Estimates for ideal, clean interfaces

| crystal | theory | remark | result |
|---|---|---|---|
| BaMoO₃(110) with a LiPd(10-10) overlayer | surrogate r²SCAN+rVV10 | - | work per unit area to separate the interface into two free surfaces 1.53 J m⁻² |
| Fm-3m InTe(100) on P6/mmm TaB2(0001) | surrogate r²SCAN+rVV10 | - | work per unit area to separate the interface into two free surfaces 2.43 J m⁻² |
| CuBSe₂(101) with a FePd(001) overlayer | surrogate r²SCAN+rVV10 | this method failed a lab check: work of separation | work per unit area to separate the interface into two free surfaces 2.75 J m⁻² |
| SnO₂(110) with a TaN(11-20) [P-6m2] overlayer | surrogate r²SCAN+rVV10 | this method failed a lab check: work of separation | work per unit area to separate the interface into two free surfaces 2.68 J m⁻² |
| Pd(111)–MnP-type IrSi(011) interface | surrogate r²SCAN+rVV10 | this method has passed no lab check, and failed one on pairs that react | reversible work per unit area to separate the interface into two free surfaces 3.68 J m⁻² |
| Hf₃AlN(021) with a Sr₂Nb₅O₉(001) overlayer | surrogate r²SCAN+rVV10 | - | work per unit area to separate the interface into two free surfaces 2.35 J m⁻² |
| Pt(111)–zircon-type YPO₄(100) interface | surrogate r²SCAN+rVV10 | this method failed a lab check: a work of adhesion's change between two substrates | reversible work per unit area to separate the interface into two free surfaces 0.85 J m⁻² |
| IrGe(011) with a V₂B₃(010) overlayer | surrogate r²SCAN+rVV10 | - | work per unit area to separate the interface into two free surfaces 4.05 J m⁻² |